Cd(0001) on BaO(001) (rock salt structure)
functional: ML-r2SCAN+rVV10 with HSE06 band edges
Schottky barrier height for electrons: 1.43 eV

a-Sn0.8Ta0.2O2.1/4H-SiC
functional: ML-r2SCAN with hybrid band edges
remark: a learned potential made the glass; this method failed a lab check
conduction band offset E_c(Sn0.8Ta0.2O2.1) − E_c(4H-SiC): -1.39 eV

P63/mmc Ti(10-11) on I41/amd TiO2(112)
functional: ML-r2SCAN+rVV10 with HSE06 band edges
remark: this method failed a lab check
Schottky barrier height for electrons: 0.13 eV

K2Na3H5Br2Cl3F5 [Cm]
functional: ML-r2SCAN+rVV10
predicted band gap: 5.16 eV